# Machine-learning estimates for materials that may not exist

When Be(0001) bonded to rutile-structured RuO$_{2}$(110) is calculated with ML-r²SCAN+rVV10 (remark: this method failed a lab check), the reversible work per unit area to separate the interface into two free surfaces is 3.28 J m⁻².